# Learned estimates of DFT results for known or invented materials

1. AgSnGeS4 (Imma): ML-r²SCAN Young's modulus 53 GPa
2. Ti36GeSi17Sb18 (P-6m2): ML-GGA-PBEsol Young's modulus 172 GPa
3. Ti3In5 (Cmmm): ML-r²SCAN Young's modulus 129 GPa
4. RbNaMg3O4 (Cm): ML-r²SCAN Young's modulus 107 GPa